glassy Al2O3-HfO2-TiO2-SiO2 (molar ratio 20.5:36.1:22.9:20.5); ML-r²SCAN+rVV10 (remark: a learned potential made the glass); elastic modulus (E): 126 GPa
FeAlTiO5 [Cmc21, No. 36]; ML-r²SCAN; elastic shear modulus: 83 GPa
amorphous Si20Ge18S62; an ML model of a learned potential; mass density (ρ): 2.16 g/cm³
C17H11NO4(01-1) [P-1, No. 2], from the bulk band edges; ML-HSE; ionisation energy: 5.94 eV
Ni(001) on Ti-ended Ti3SiC2(0001) (312 MAX structure); ML-r²SCAN+rVV10 (remark: this method failed a lab check); ideal work of separation (W_sep): 5.47 J m-2
CdZn3Se4 [P-43m], neutral Se vacancy, Se-rich; ML-HSE; E_f: 3.24 eV
La0.5Bi0.5AlO3/LaAlO3 on NdGaO3(001); an ML model of a dielectric-dependent hybrid with spin–orbit coupling (remark: this method failed a lab check); valence band offset ΔE_v (positive if lower in LaAlO3): 0.20 eV
BaxPb1−xTiO3 (x = 0.5)/KxNa1−xTaO3 (x = 0.5) on a (001) LSAT substrate; an ML model of a dielectric-dependent hybrid with spin–orbit coupling (remark: this method failed a lab check); conduction band offset ΔE_c (positive if lower in Ba0.5Pb0.5TiO3): 0.32 eV
glassy Bi2O3-Y2O3 (molar ratio 76:24); ML-r²SCAN (remark: a learned potential made the glass); low-frequency dielectric constant: 22.6
Ag2HgPbS4 [Pc, No. 7], Li-on-Hg substitution, Δμ at the growth limit of lowest defect ΔH_f; ML-r²SCAN with HSE06 band edges (remark: further charges may be stable); defect formation energy E^f for a mid-gap Fermi level: 0.42 eV
Y6CuAg2 [P-62m, No. 189]; ML-r²SCAN; Drude plasma frequency: 2.36 eV
KTaO3/PbSnO3 on a (001) LaScO3 substrate; an ML model of a dielectric-dependent hybrid with spin–orbit coupling (remark: this method failed a lab check); valence band offset ΔE_v (positive if lower in PbSnO3): -0.48 eV